formula  symmetry  method  remark  highest optical phonon frequency at Γ [cm-1]
Cs2Mo4O13  R3, no. 146  ML-r2SCAN+U  without LO-TO splitting  984
Ca2Sc3InSe8  P2_12_12, no. 18  ML-r2SCAN+rVV10  without LO-TO splitting  303